Estimates, from a fitted model

compound | ML-estimated Debye temperature θ_D [K]
Sn0.95Ba0.05S2 | 229
LuB2Rh2C | 330
Ar0.95F0.05 | 103
SiNbRu | 365
Re0.57Mo0.43 | 374
FeMn (Fm-3m, No. 225) | 455
Cu4Sb8.6Sn3.4 | 207
Dy2Sn3Pd7 | 220
Ca2Cr3(PO)2 | 415
Pt0.9Sn0.1 (Fm-3m) | 219
CeAlIn (P-62m, No. 189) | 253
YbSi2Au2 | 233
ZrAs1.58Te0.312Se0.078 | 344
LaAl2Bi2 | 200
La8Tm3Si4Ir9Rh4 | 199
Ti0.9Nb0.1Co1.33Sb (F-43m, No. 216) | 369